Estimates from a network trained on simulations for real and hypothetical materials (not calculations):

When β-Al0.5In0.5GaO3/β-Al0.5In0.25Ga1.25O3 on β-In0.25Ga1.75O3(−201) is calculated with an ML model of a dielectric-dependent hybrid + spin-orbit coupling (remark: this method failed a lab check), the ΔE$_{v}$ (β-Al$_{0.5}$In$_{0.5}$GaO$_{3}$ relative to β-Al$_{0.5}$In$_{0.25}$Ga$_{1.25}$O$_{3}$) is 0.19 eV.
We ran an ML model of a dielectric-dependent hybrid + spin-orbit coupling on the β-Ga$_{1.5}$Al$_{0.5}$O$_{3}$–β-Al$_{0.5}$In$_{0.25}$Ga$_{1.25}$O$_{3}$ heterointerface, strained to β-Al$_{0.25}$Ga$_{1.75}$O$_{3}$ ($\bar{2}$01) (remark: this method failed a lab check) and found that its ΔE$_{v}$ (β-Al$_{0.5}$Ga$_{1.5}$O$_{3}$ relative to β-Al$_{0.5}$In$_{0.25}$Ga$_{1.25}$O$_{3}$) is -0.19 eV.
When Sr0.5Ca0.5TiO3/La0.5Bi0.5LuO3 on SrTiO3(001) is calculated with an ML model of a dielectric-dependent hybrid + spin-orbit coupling (remark: this method failed a lab check), the ΔE$_{v}$ (Sr$_{0.5}$Ca$_{0.5}$TiO$_{3}$ relative to La$_{0.5}$Bi$_{0.5}$LuO$_{3}$) is -1.00 eV.
We ran an ML model of a dielectric-dependent hybrid + spin-orbit coupling on the potassium niobate–sodium tantalate heterointerface, strained to BaSnO$_{3}$ (001) (remark: this method failed a lab check) and found that its ΔE$_{v}$ (KNbO$_{3}$ relative to NaTaO$_{3}$) is 0.24 eV.
When K0.5Ag0.5Ta0.5Nb0.5O3/CaSnO3 on LaScO3(001) is calculated with an ML model of a dielectric-dependent hybrid + spin-orbit coupling (remark: this method failed a lab check), the ΔE$_{v}$ (K$_{0.5}$Ag$_{0.5}$Ta$_{0.5}$Nb$_{0.5}$O$_{3}$ relative to CaSnO$_{3}$) is 0.96 eV.
When NaTaO3/La0.5Bi0.5Al0.5Ga0.5O3 on SrTiO3(001) is calculated with an ML model of a dielectric-dependent hybrid + spin-orbit coupling (remark: this method failed a lab check), the ΔE$_{v}$ (NaTaO$_{3}$ relative to La$_{0.5}$Bi$_{0.5}$Al$_{0.5}$Ga$_{0.5}$O$_{3}$) is -0.66 eV.
When the β-AlGa$_{0.75}$In$_{0.25}$O$_{3}$–β-Al$_{0.25}$In$_{0.25}$Ga$_{1.5}$O$_{3}$ heterointerface, strained to β-Al$_{0.25}$In$_{0.25}$Ga$_{1.5}$O$_{3}$ (001) is calculated with an ML model of a dielectric-dependent hybrid + spin-orbit coupling (remark: this method failed a lab check), the ΔE$_{v}$ (β-AlIn$_{0.25}$Ga$_{0.75}$O$_{3}$ relative to β-Al$_{0.25}$In$_{0.25}$Ga$_{1.5}$O$_{3}$) is -0.14 eV.
We ran an ML model of a dielectric-dependent hybrid + spin-orbit coupling on the SrTi$_{0.75}$Hf$_{0.25}$O$_{3}$–SrTi$_{0.5}$Hf$_{0.5}$O$_{3}$ heterointerface, strained to BaTiO$_{3}$ (001) (remark: this method failed a lab check) and found that its ΔE$_{v}$ (SrHf$_{0.25}$Ti$_{0.75}$O$_{3}$ relative to SrHf$_{0.5}$Ti$_{0.5}$O$_{3}$) is 0.30 eV.